{"compound": "(010)-oriented InEuRb6SCl7 surface", "space_group": "Pc", "method": "ML-r2SCAN+rVV10", "γ_surf [J m-2]": 0.26}